Throughout this document, values are a machine-learned model's estimates of what the named functional would produce, not calculations or measurements. Some random noise has been added.

Entry for a vacant site bordered by two Mg and two P in substitutional positions in α-Ge: ML-estimated DFT-HSE06 total binding energy (energy released on assembling the neutral cluster from isolated neutral defects) = 5.2 eV.
Property: association energy (energy released on pairing) for neutral defects; system: a vanadium dopant on a Si site complexed with interstitial Ru in zinc-blende Si0.5Ge0.5 (ordered alloy structure); ML-estimated DFT-HSE06 value: 1.46 eV.
[ML-estimated DFT-r2SCAN] The interface segregation energy for an extra Mn atom between lattice sites at the plane of contact between Pt (fcc) and Si (111) (remark: an idealized interface) is -1.9 eV.
In ML-estimated DFT-r2SCAN, the segregation energy per dopant atom associated with the CoSi2 (fluorite type)/Ge (100) interface with a single In atom replacing Ge (remark: an idealized interface) is -0.79 eV.
